Learned estimates of DFT results for known or invented materials:

MnSnCa3O6 (space group #167) was studied in ML-HSE, where its refractive index equals 1.90.
Within ML-r2SCAN0, of the electrons alone, at long wavelengths, HgCaO2 (space group #166) is found to have a refractive index of 1.87.
CaInAlTe4 (space group P4/nbm) was studied in ML-HSE, where its refractive index equals 2.79.
GaInLu6Se8O24F6 (space group #40) was studied in ML-r²SCAN, where its refractive index equals 1.80.